Estimated by a model fitted to DFT

Q: What does ML-predicted r2SCAN+rVV10 give for R-3m LiPb(10-11) on R3m InSe(0001) (remark: this method failed a lab check: work of separation)?
A: The separation work is 0.63 J/m².

Task: estimate the ML-predicted r2SCAN+rVV10 result for P63/mmc WS2(0001) on I-42d CaGeN2(001).
Answer: separation work 0.47 J/m²

Q: What does ML-predicted r2SCAN+rVV10 give for iron (111)/platinum digermanide (110)?
A: The separation work is 3.21 J/m².

Q: What does ML-predicted r2SCAN+rVV10 give for NbIr (110)/tungsten monoboride (112)?
A: The separation work is 5.11 J/m².

Q: What does ML-predicted r2SCAN+rVV10 give for Pm-3m NbIr3(111) on Pm-3m Fe4N(111)?
A: The separation work is 5.61 J/m².

Q: What does ML-predicted r2SCAN+rVV10 give for dicobalt silicide (001)/silver (110)?
A: The separation work is 2.34 J/m².

Q: What does ML-predicted r2SCAN+rVV10 give for dinickel boride (101) (CuAl2 type) covered by calcium (001) (remark: this method has passed no lab check, and failed one on pairs that react)?
A: The ideal work of separation (W_sep) is 2.81 J/m².

Task: estimate the ML-predicted r2SCAN+rVV10 result for calcium (111)/SrCaSi (001) (remark: this method failed a lab check: work of separation).
Answer: separation work 0.9 J/m²

Task: estimate the ML-predicted r2SCAN+rVV10 result for FeNi3 (100)/Y3Ge5 (011).
Answer: separation work 3.55 J/m²

Task: estimate the ML-predicted r2SCAN+rVV10 result for LaZn (110)/calcium metaniobate (010) (remark: this method failed a lab check: work of separation).
Answer: separation work 1.79 J/m²

Q: What does ML-predicted r2SCAN+rVV10 give for Pm-3m ThTe(110) on R-3m Sb(01-15)?
A: The separation work is 1.34 J/m².

Task: estimate the ML-predicted r2SCAN+rVV10 result for yttrium nitride (100)/barium zinc fluoride (010).
Answer: separation work 0.62 J/m²

Q: What does ML-predicted r2SCAN+rVV10 give for Ti2GaN (0001)/TiAlN2 (001) [rock salt (100)]?
A: The separation work is 3.2 J/m².

Q: What does ML-predicted r2SCAN+rVV10 give for P4/mmm CoPt(100) on P63/mmc Co(0001)?
A: The separation work is 4.15 J/m².

Task: estimate the ML-predicted r2SCAN+rVV10 result for tetragonal yttrium disilicide (001)/cadmium fluoride (111) (remark: this method failed a lab check: work of separation).
Answer: separation work 0.71 J/m²

Task: estimate the ML-predicted r2SCAN+rVV10 result for Pm-3m LaPb3(100) on Fmmm Cs2P3(001) (remark: this method failed a lab check: work of separation).
Answer: separation work 0.36 J/m²

Q: What does ML-predicted r2SCAN+rVV10 give for Nb4O5 (101)/scandium monotelluride (10-10)?
A: The separation work is 1.16 J/m².

Q: What does ML-predicted r2SCAN+rVV10 give for YAg (110)/dicalcium aluminate (010) (remark: this method failed a lab check: work of separation)?
A: The separation work is 2.12 J/m².

Task: estimate the ML-predicted r2SCAN+rVV10 result for Pnma SnSe(100) on P42/m PdS(101).
Answer: separation work 0.64 J/m²

Task: estimate the ML-predicted r2SCAN+rVV10 result for AlB2-type yttrium disilicide (10-11)/MgAu (111).
Answer: separation work 1.76 J/m²

Q: What does ML-predicted r2SCAN+rVV10 give for CaMg2Bi2 (0001)/indium antimonide (111)B?
A: The separation work is 1 J/m².

Q: What does ML-predicted r2SCAN+rVV10 give for ditantalum boride (211)/YMg (100)?
A: The separation work is 3.06 J/m².

Q: What does ML-predicted r2SCAN+rVV10 give for Mg(0001) on CaCO3(10−14) (calcite structure) (remark: this method failed a lab check: a work of adhesion's change between two substrates)?
A: The ideal work of separation (W_sep) is 0.46 J/m².

Q: What does ML-predicted r2SCAN+rVV10 give for scandium monoselenide (100)/YIr2 (100)?
A: The separation work is 2.35 J/m².